Values estimated by a neural network (not calculations):

Calculations on the CdZnTe₂ (001)–TiGa₃ interface with ML-r2SCAN with HSE06 band edges (remark: this method failed a lab check) yield a ΦBn of 0.65 eV.